At the ML-r2SCAN with hybrid band edges level, a-Zn0.9Ti0.1O1.1 deposited on GaN (remark: a learned potential made the glass; this method failed a lab check) shows an electron barrier height of -0.38 eV.
According to ML-r2SCAN+rVV10, La2Dy2In2Te4S3 (P2_1) has a mean κ_lat at 300 K with no phonon–isotope scattering (r2SCAN phonon BTE) of 0.84 W m⁻¹ K⁻¹.
According to ML-r2SCAN on a learned potential's paths, migration of the Ca vacancy in CaGe2O5 (Pm) (ion charge: 2, path: the easiest) has an Em of 3.25 eV.
According to ML-r2SCAN meta-GGA, DySnSbO6 (P-1) has an effective mass of a hole (m*h) of 5.6 m₀.
At the ML-r2SCAN+rVV10 level, PdN2S (Cmcm) shows a formation energy of 0.03 eV per atom.
According to ML-r2SCAN meta-GGA, Zr4SiP3 (P-6m2) has a shear modulus μ of 77 GPa.
According to ML-r2SCAN+rVV10 with HSE06 band edges, a TiSi2(010) (Cmcm) contact to Zr2N2S(0001) (P6_3/mmc) (remark: this method failed a lab check) has an n-type SBH of -0.15 eV.
At the ML-r2SCAN with HSE06 band edges level, a Sc2Pt/AlN(000-1) Schottky junction (remark: this method failed a lab check) shows an n-type SBH of 1.84 eV.
At the ML-r2SCAN with HSE06 band edges level, a substitutional Re impurity at the W site (Re_W) in NiWO4 (P2/c) (remark: further charges may be stable) shows a (0/+1) donor level above the valence band of 2.67 eV.
According to ML-r2SCAN+rVV10, the PbO(001) (litharge structure)/Al(111) interface (remark: this method failed a lab check) has an ideal work of separation (W_sep) of 0.41 J m⁻².
At the ML-r2SCAN with HSE06 band edges level, a substitutional F impurity at the Se site (F_Se) in TlGaSe3 (P2_1/c) (remark: further charges may be stable) shows a (0/+1) donor level above the valence band of 1.24 eV.
At the ML-r2SCAN meta-GGA level, TbBi2O4Cl (P4/mmm) shows an electronic contribution to the dielectric constant from r2SCAN of 5.11.
At the ML-RPBE level, a (11-26) slab of WNi2Ga3Si3 (R3) shows a carbon adsorption energy calculated with the RPBE functional of 2.36 eV.
At the ML-r2SCAN meta-GGA level, Nb2MoSn (P4_2/mmc) shows a shear modulus μ of 89 GPa.
At the ML-r2SCAN+rVV10 with HSE06 band edges level, Pm-3m TiIr3(100) on Pnma Ca2SiO4(100) (remark: this method failed a lab check) shows an n-type SBH of 1.80 eV.
According to an ML model of the study of a defect (r2SCAN, against HSE06's band edges), a substitutional B impurity at the As site (B_As) in ordered Ga0.875Al0.125As (F-43m) (remark: further charges may be stable) has an E_form (mid-gap Fermi level, growth conditions favoring the defect) of 1.87 eV.
At the ML-r2SCAN meta-GGA level, Cs2BiO4 (Pnma) (remark: without LO-TO splitting) shows an ω_max(Γ) of 738 cm-1.
According to ML-r2SCAN, quasi-harmonic to first order, SrAl6FeCoPt3 (P4mm) has an average linear CTE at 300 K (r2SCAN) of 10.4 ppm/°C.
According to ML-r2SCAN meta-GGA, Ni2InGe (P6_3/mmc) has a ħω_p of 5.88 eV.
According to ML-r2SCAN+rVV10 with HSE06 band edges, GaSb(111)A (F-43m)/Nd2O2S(0001) (P-3m1) (remark: 4f levels left out) has a valence-band edge of GaSb above that of Nd2O2S of 2.77 eV.
At the ML-HSE06 hybrid DFT level, a (110) slab of ordered LiIn0.4Ga0.6S2 (I-42d) (from the bulk band edges) shows a valence band maximum below the vacuum level of 7.00 eV.
According to ML-r2SCAN+rVV10, AlGaNiSe4 (P1) has a compression modulus of 46.1 GPa.
At the ML-r2SCAN+rVV10 level, amorphous PAlZrOxNy (P:Al:Zr = 51:34:15, O:N = 85:15) (remark: a learned potential made the glass) shows a mass density of 3.13 g/cm3.
According to ML-r2SCAN meta-GGA, the Ga–Mn antisite pair in Mn2GaSi (Pnnm) (charge: 0) has an E_f (close antisite pair) of 1.47 eV.